Estimated by a model fitted to DFT

## zircon-type HfSiO₄, Arᵢ migration, neutral charge state
estimated hybrid DFT (HSE06) results
migration barrier: 0.17 eV

## CaF2 (space group Fm-3m), Sn migration by the interstitial mechanism, fluorite-type, charge +2
ML-predicted hybrid DFT (HSE06) results
migration barrier: 1.73 eV